Source of all values: a machine-learned model estimating the named method's output, not calculations or measurements. Some random noise has been added.

Turning to the nearest-neighbour configuration of a single Co interstitial and Mg substituting for Al in AlN, the ML-estimated HSE06 neutral-pair binding energy amounts to 5.01 eV.
ML-estimated r2SCAN puts the relaxed film-substrate work of separation for the interface between Pb(111) and ruthenium diboride-type RuB2(110) containing F at a dose of 8.2e14 cm^-2 (remark: not checked against measurements) at about 0.1 J/m².
Property: capture energy (drop in energy on adding one neutral interstitial to the neutral cluster); system: interstitial Zn bound to the vacancy-dopant cluster Al4V in silicon; ML-estimated HSE06 value: 1.95 eV.
Based on ML-estimated r2SCAN, the relaxed separation work for Cu(001) deposited over B at 14.4 atoms per nm² on Mo2N(001) (anti-anatase structure) (remark: not checked against measurements) is estimated at about 3.0 J/m2.
Entry for the Sn_Si substitutional defect at the interface of Si(001) with an overlayer of TaGe2 (remark: an idealized interface): ML-estimated r2SCAN interfacial segregation energy (energy at the preferred interface site, taking the semiconductor interior as zero) = -0.32 eV.
ML-estimated HSE06 predicts the overall binding energy for a vacancy whose nearest neighbours include three Bi and one S in germanium (remark: all defects neutral) to be about 7.0 eV.
Within the ML-estimated r2SCAN approximation, the dopant segregation energy for the C_i defect at an interface site in the Mo3Ge (A15)/Si(111) stack (remark: an idealized interface) takes the value -1.9 eV.
